Values estimated by a neural network for real and hypothetical materials.

Formula	Symmetry	Functional	Heat of formation [eV/atom]
KTl2Sn2Ir3Te10	C2/m	ML-r²SCAN	-0.38
intermetallic Ho5In3	P63/mcm, no. 193	ML-r²SCAN	-0.49
lithium strontium antimonide (Li4SrSb2)	P213, no. 198	ML-r²SCAN	-0.87
intermetallic Sc6Ti7Ba12	R-3, no. 148	ML-r²SCAN	0.20
SmY4ScMn5Pt5	P2/m	ML-r²SCAN	-0.83
rubidium copper selenide (RbCuSe)	C2/m, no. 12	ML-r²SCAN+rVV10	-0.76
ordered KFeGe0.5Si2.5O8	P1, no. 1	ML-r²SCAN+U	-2.63
AcScTa4Nb4O12	Ibam, no. 72	ML-r²SCAN	-2.74
CaHf2N2S2	R-3m, no. 166	ML-rev-vdW-DF2	-1.95
strontium scandium hafnium nitride (SrScHfN3)	C2/c, no. 15	ML-r²SCAN	-1.78
CsTa14Si14N35	P3, no. 143	ML-r²SCAN	-1.23
Zr4SiCN4	P63mc, no. 186	ML-r²SCAN	-1.54
Hg12Mn3GeSe16	I-43m	ML-HSEsol	-0.37
Be2OS	Pmn21, no. 31	ML-r²SCAN+rVV10	-1.99
lanthanum hafnium zirconium nitride (La3Hf2Zr4N7)	I4/mmm, no. 139	ML-r²SCAN+rVV10	-1.64
manganese niobium selenide (Mn2NbSe3)	Pmmn, no. 59	ML-r²SCAN+rVV10	-0.79
ordered ZrSn0.5Ge1.5	Pmma, no. 51	ML-r²SCAN	-0.53
O2Co12P7	P-6	ML-r²SCAN	-0.60
thorium gold arsenide (Th4AuAs3)	Cmcm, no. 63	ML-r²SCAN+rVV10	-1.35
iron platinum sulfide (Fe2PtS4)	Cmmm, no. 65	ML-r²SCAN+rVV10	-0.47
intermetallic ScTaPt2Sn2	Pmn21, no. 31	ML-r²SCAN	-0.92
samarium iron indium sulfide (Sm3FeInS7)	R-3m, no. 166	ML-r²SCAN	-1.70
ordered Rb5Si0.5Sn0.5P3	P21/c, no. 14	ML-r²SCAN+rVV10	-0.53
vanadium copper nickel oxide (VCu7Ni16O32)	I-42m, no. 121	ML-r²SCAN+U	-1.04
ordered Zr0.2Ti0.8Y	P4/mmm, no. 123	ML-r²SCAN	0.13
barium zirconium vanadium oxide (BaZrV2O8)	C2/m, no. 12	ML-r²SCAN	-3.07
VSi4N7	P63mc, no. 186	ML-HSE06	-0.94
Mg2NbN3	Ama2	ML-HSE06	-0.99
Sr3Co6Sb3Mo2N4	Cmcm, no. 63	ML-r²SCAN	-0.42
MnNb4Zn4Ni5Pd2	P4mm, no. 99	ML-r²SCAN	-0.25
intermetallic Lu6ZnIn	P-6m2, no. 187	ML-r²SCAN	-0.19
Sr4C2N5	C2/m, no. 12	ML-r²SCAN	-0.87